ML estimates for materials that may not exist.

La<sub>2</sub>NiPtP<sub>2</sub> (P-6m2) was studied in ML-r2SCAN, where its plasma energy equals 2.57 eV.

Within ML-r²SCAN+rVV10 with HSE06 band edges, monolayer MoTe<sub>2</sub> in contact with Pd (100) (remark: this method failed a lab check) is found to have a φ<sub>Bn</sub> of 0.86 eV.

Within ML-r2SCAN, Cs2Tl2IrO4 (C2/m) is found to have a clamped-ion dielectric permittivity ε(∞) of 5.52.

Ag<sub>3</sub>OF<sub>2</sub> (Pnma) was studied in ML-r2SCAN, where its formation enthalpy equals -0.80 eV atom⁻¹.